{"formula": "Cd₅O₄(AsO₄)₂", "sg": "C2, No. 5", "xc": "ML-r2SCAN+U shifted to the HSE06 gap", "birefringence at a wavelength of 589 nm": 0.08}
{"formula": "Ca₂FeO₃", "sg": "Cm, No. 8", "xc": "ML-r2SCAN+U shifted to the HSE06 gap", "birefringence at a wavelength of 589 nm": 0.05}
{"formula": "Zr(NNa3)F4", "sg": "P-1", "xc": "ML-r2SCAN+rVV10 shifted to the HSE06 gap", "birefringence at a wavelength of 589 nm": 0.24}
{"formula": "TaNbVO6", "sg": "P-31c", "xc": "ML-r2SCAN+U shifted to the HSE06 gap", "birefringence at a wavelength of 589 nm": 0.5}